None of the values below was calculated or measured; each is a machine-learned estimate of what the named method would yield. Some random noise has been added.

For the binding energy for neutral pair from neutral constituents (> 0 is attractive) of N$_\text{i}$–H$_\text{As}$ in cubic gallium(III) arsenide, ML-predicted HSE yields 3.6 eV.
For the Ti interstitial at the YSi (CrB type)/Ge(001) interface (remark: an idealized interface), ML-predicted r²SCAN gives the best-site segregation energy (interface minus semiconductor interior) as about -1.89 eV.
We consider B at an interstitial site bound to a vacant site bordered by two C in substitutional positions in diamond cubic Si (Fd-3m) (remark: all defects neutral), for which the ML-predicted HSE interstitial trapping energy is 5.27 eV.
The complex binding energy (isolated defects minus complex) for neutral defects that ML-predicted HSE assigns to a niobium–bismuth defect pair (Nbᵢ–Bi_Si) in zinc blende SiGe (F4̄3m, modeled as an ordered alloy) is about -0.4 eV.
We report the ML-predicted HSE binding energy (positive if they attract) (between neutral defects) for a fluorine–molybdenum defect pair (F_O–Mo_i) in quartz-type germanium oxide as 0.0 eV.
Applied to interstitial Na next to interstitial Zr in 4H-SiC (P63mc), ML-predicted HSE gives the E_bind (neutral defects, positive = bound) as 1.7 eV.
If you need the total neutral-cluster binding energy for a vacancy decorated with two Sn and two As on adjacent substitutional sites in germanium, ML-predicted HSE gives 4.0 eV.
Note on a F–Sr defect pair (F_Ge–Sr_Ge) in zinc-blende SiGe (an ordered alloy): E_bind (> 0 is attractive) for neutral defects with ML-predicted HSE is 3.1 eV.
If you need the segregation energy per dopant atom for Sn substituting for Si at the Si(001) face beneath a layer of a-AlO₁.₂₉N₀.₁₄ (remark: an idealized interface; a learned potential made the glass), ML-predicted r²SCAN gives -0.1 eV.
Our ML-predicted r²SCAN+rVV10 estimate of the relaxed film-substrate work of separation for Sn(100)/TiN(001) with C at a dose of 7.8e14 cm^-2 between film and substrate (remark: this method has passed no lab check, and failed one on pairs that react) is 1.4 J m⁻².
For the hydrogen–oxygen complex (H_Sb–O_i) in zincblende GaSb, the Eb (neutral pair from neutral constituents, positive if bound) expected from ML-predicted HSE is 2.4 eV.
For reference, the ML-predicted HSE pair binding energy (neutral pair from neutral constituents, > 0 is attractive) for the (Sc_C + Pt_C) complex in C (Fd-3m) is about 3.0 eV.
System: Au occupying one Mo site and an adsorbed Ru atom side by side in 1L-MoS₂ (remark: all defects neutral); functional: ML-predicted HSE; binding energy: 4.3 eV.
